Estimated by a model fitted to DFT

beta-trisilicon tetranitride in P63/m, carbon substitutional on nitrogen complexed with a beryllium interstitial (C(N)–Be(i)) | ML-hybrid DFT (HSE06) | binding energy E_b (> 0 is attractive) for C(N)^{-1} + Be(i)^{+2} ⇌ (C(N)–Be(i))^{+1}: 2.53 eV
4H-carborundum, boron substitutional on carbon complexed with a chlorine substitutional on silicon (B(C)–Cl(Si)) | ML-estimated hybrid DFT (HSE06) | binding energy E_b (> 0 is attractive) for B(C)^{-1} + Cl(Si)^{0} ⇌ (B(C)–Cl(Si))^{-1}: 1.28 eV
diamond cubic elemental silicon, substitutional lithium atom complexed with interstitial silicon (Li(Si)–Si(i)) | estimated hybrid DFT (HSE06) | binding energy E_b (> 0 is attractive) for Li(Si)^{-1} + Si(i)^{+1} ⇌ (Li(Si)–Si(i))^{0}: 3.55 eV
bixbyite yttrium sesquioxide, V(O)-mediated Cl(O) diffusion, q = -1 | ML-predicted DFT (r2SCAN) | migration barrier: 2.66 eV
zinc-blende Si0.5Ge0.5, phosphorus substitutional on germanium complexed with a selenium substitutional on germanium (P(Ge)–Se(Ge)), an ordered alloy | ML-hybrid DFT (HSE06) | binding energy E_b (> 0 is attractive) for Fermi energy at the conduction band edge: 0.37 eV
beta-gallium sesquioxide in C2/m, selenium substitutional on oxygen complexed with a chromium interstitial (Se(O)–Cr(i)) | ML-hybrid DFT (HSE06) | binding energy E_b (> 0 is attractive) for Se(O)^{0} + Cr(i)^{+3} ⇌ (Se(O)–Cr(i))^{+3}: 0.05 eV
ZrO2 in P21/c, Mo migration by the interstitial mechanism, monoclinic, charge 0 | estimated hybrid DFT (HSE06) | migration barrier: 2.54 eV
2H-aluminium nitride, arsenic substitutional on aluminum complexed with an iron interstitial (As(Al)–Fe(i)) | surrogate hybrid DFT (HSE06) | binding energy E_b (> 0 is attractive) for As(Al)^{+2} + Fe(i)^{+1} ⇌ (As(Al)–Fe(i))^{+3}: -1.16 eV
anatase titanium(IV) oxide, lithium substitutional on titanium complexed with a hydrogen interstitial (Li(Ti)–H(i)) | ML-predicted hybrid DFT (HSE06) (remark: shallow levels aren't counted) | (+1/0) CTL above the VBM: 1.21 eV
alpha-gallium mononitride, arsenic substitutional on nitrogen complexed with a niobium substitutional on gallium (As(N)–Nb(Ga)) | ML-predicted hybrid DFT (HSE06) | binding energy E_b (> 0 is attractive) for Fermi energy at mid-gap: 0.25 eV
zinc-blende indium monophosphide, tungsten interstitial migration, q = 0 | ML-estimated hybrid DFT (HSE06) | migration barrier: 1.2 eV
ordered ferroelectric Hf0.5Zr0.5O2, silver interstitial migration, q = 0 | ML-estimated DFT (r2SCAN) | migration barrier: 1.18 eV
monoclinic indium gallium zinc oxide in P2/m, tellurium substitutional on oxygen complexed with a hydrogen interstitial (Te(O)–H(i)), an ordered alloy | ML-predicted hybrid DFT (HSE06) | binding energy E_b (> 0 is attractive) for neutral pair from neutral constituents: 0.24 eV
h-BN in P63/mmc, Hf on B's site next to N on B's site | ML-hybrid DFT (HSE06) (remark: shallow levels aren't counted) | (+2/+1) CTL above the VBM: 0.73 eV
rhombohedral lanthanum aluminium oxide in R-3c, yttrium substitutional on aluminum complexed with a fluorine interstitial (Y(Al)–F(i)) | surrogate hybrid DFT (HSE06) (remark: shallow levels aren't counted) | (+1/0) CTL above the VBM: 0.76 eV
zinc-blende gallium monoarsenide in F-43m, magnesium substitutional on gallium complexed with a vanadium interstitial | ML-estimated hybrid DFT (HSE06) (remark: shallow levels aren't counted) | (+1/0) CTL above the VBM: 0.74 eV